compound  space group  functional  remark  result
In2Re2O7  C2/m, no. 12  ML-r²SCAN+U  -  estimated Eg 0.46 eV
K3LuSb2O6  P-3m1, no. 164  ML-hybrid DFT (HSE06)  -  estimated Eg 3.79 eV
PtIn8O8  Fm-3m, no. 225  ML-r²SCAN+rVV10  -  effective mass of a hole (m*h) 4.7 m_0
LaCrS3(TeS3)  P-1, no. 2  ML-hybrid DFT (HSE06)  without LO-TO splitting  top zone-centre optical mode 482 cm-1